Estimates for ideal, clean interfaces

1. SrAg5(10-10) (P6/mmm)/V(100) (Im-3m) stack: ML-predicted r2SCAN+rVV10 interfacial work of separation 2.5 J/m2